Machine-learning estimates for known or invented materials (not calculations):

Task: estimate the ML-r2SCAN meta-GGA result for Al6HfSc (P4/m, tetragonal).
Answer: plasma frequency 5.10 eV

Task: estimate the ML-HSE06 hybrid DFT result for BaCuLa2O5 (I4cm, tetragonal).
Answer: ε∞ 4.49

Q: What does ML-r2SCAN meta-GGA give for a dilute solid solution of technetium in Ru (I-43m, cubic)?
A: The solution enthalpy referenced to the pure solute element is -0.02 eV.

Task: estimate the ML-r²SCAN+rVV10 result for a-In0.13Si0.6Se0.27 (remark: a learned potential made the glass).
Answer: tensile modulus 61 GPa

Task: estimate the ML-r2SCAN meta-GGA result for FH3Mg2 (Pmc2_1, orthorhombic).
Answer: CBM effective mass 0.65 m_e

Task: estimate the ML-r²SCAN+rVV10 with HSE06 band edges result for Ca4P2O (001) [I4/mmm] with a Ca2Ge (100) [Pnma] overlayer.
Answer: band offset VBM(Ca2Ge) − VBM(Ca4P2O) 1.41 eV

Task: estimate the ML-r²SCAN+rVV10 result for a (510)-oriented surface of SSe5 (C2/c, monoclinic).
Answer: ionization energy 5.33 eV

Q: What does ML-r²SCAN+rVV10 with HSE06 band edges give for Pd (001) bonded to YPO4 (100)?
A: The n-type SBH is 4.22 eV.